Surrogate-model predictions

Formula  Method  Remark  Interfacial work of separation [J m-2]
P-6m2 MoC (11-20)/Pnma IrGe (001)  ML-estimated r2SCAN+rVV10  -  3.19
Li (110)/quartz-type SiO2 (0001)  ML-estimated r2SCAN+rVV10  this method failed a lab check: a work of adhesion's change between two substrates  0.49
P4/mmm FeNi (101)/P6_3mc GaN (11-20)  ML-estimated r2SCAN+rVV10  this method failed a lab check: work of separation  2.41
P6_3/mmc Ti (0001)/I4/mcm Nb5Ge3 (101)  ML-estimated r2SCAN+rVV10  -  4.42
P6_3/mmc Zr (0001)/Fm-3m LiH (100)  ML-estimated r2SCAN+rVV10  this method failed a lab check: work of separation  1.22
CuZn (110)/SrF2 (110)  ML-estimated r2SCAN+rVV10  this method failed a lab check: a work of adhesion's change between two substrates  0.4
P6_3/mmc Li3As (0001)/Fm-3m Li2O (111)  ML-estimated r2SCAN+rVV10  -  0.6
Pm-3m FeCo (110)/P6/mmm ThNi2 (0001)  ML-estimated r2SCAN+rVV10  -  4.11
P4/nmm LaOF(100) on Pnma LaInO3(001)  ML-estimated r2SCAN+rVV10  -  1.45
I4/mmm In (101)/R-3 ScCl3 (0001)  ML-estimated r2SCAN+rVV10  this method failed a lab check: work of separation  0.25
Fm-3m Fe3Al (100)/Pm-3m YPt3 (100)  ML-estimated r2SCAN+rVV10  -  5.36
P-3m1 SrZn2As2 (10-11)/P4mm PbTiO3 (100)  ML-estimated r2SCAN+rVV10  -  1.12
Fm-3m ErAs (100)/P6_3/mmc Tc (0001)  ML-estimated r2SCAN+rVV10  -  2.54
Im-3m Ta (110)/P4/n SrBr2 (100)  ML-estimated r2SCAN+rVV10  this method failed a lab check: work of separation  0.83
P63/mmc ScTe(10-11) on I4/mmm ZrH2(112)  ML-estimated r2SCAN+rVV10  -  1.61
P6_3/mmc PtSb (10-10)/P4/nmm PbClF (001)  ML-estimated r2SCAN+rVV10  this method failed a lab check: work of separation  0.28
Cmcm NbB (010)/F-43m ScPdSb (100)  ML-estimated r2SCAN+rVV10  this method failed a lab check: work of separation  2.82
C2/m CuAl (11-2)/Fddd BaAu2P4 (001)  ML-estimated r2SCAN+rVV10  this method failed a lab check: work of separation  2.01
Fm-3m LuS (100)/P-42_1c Pd4S (110)  ML-estimated r2SCAN+rVV10  -  3.21
I4/mmm NbGa3 (001)/Im-3m K (111)  ML-estimated r2SCAN+rVV10  -  1.05
I4/mmm TiGa3 (112)/R-3m PdCoO2 (01-15)  ML-estimated r2SCAN+rVV10  -  3.09
P-31c Ti3O (0001)/F-43m BN (100)  ML-estimated r2SCAN+rVV10  this method failed a lab check: work of separation  5.75
Re (0001)/β-gallia-type Ga2O3 (100)  ML-estimated r2SCAN+rVV10  this method failed a lab check: a work of adhesion's change between two substrates  1.1
P6_3mc ZnS (0001)B/Pmn2_1 Ag3PS4 (010)  ML-estimated r2SCAN+rVV10  -  0.36